1. chalcopyrite AgInTe2(001)/rhombohedral RbErS2(10-11) stack: ML-r²SCAN+rVV10 (remark: this method failed a lab check) work of separation 0.5 J/m²
2. tetragonal SrGa4(112)/zinc-blende ZnTe(100) stack: ML-r²SCAN+rVV10 (remark: this method failed a lab check) work of separation 0.9 J/m²
3. cubic LuMg(100)/cubic KMgF3(100) stack: ML-r²SCAN+rVV10 (remark: this method failed a lab check) work of separation 0.9 J/m²
4. orthorhombic PbZrO3(100)/orthorhombic Cu3Sn(001) stack: ML-r²SCAN+rVV10 (remark: this method failed a lab check) work of separation 0.8 J/m²
5. TaN(11-20) [P-62m]/MAX-phase Ti2GaN(0001) stack: ML-r²SCAN+rVV10 (remark: this method failed a lab check) work of separation 5.4 J/m²
6. cubic CdF2(111)/rhombohedral RbErO2(10-14) stack: ML-r²SCAN+rVV10 (remark: this method failed a lab check) work of separation 0.9 J/m²
7. trigonal HfS2(0001)/Ga6S(0001) [R-3m] stack: ML-r²SCAN+rVV10 (remark: this method failed a lab check) work of separation 0.5 J/m²
8. cubic NbC(100)/cubic Cu3VS4(110) stack: ML-r²SCAN+rVV10 (remark: this method failed a lab check) work of separation 1.0 J/m²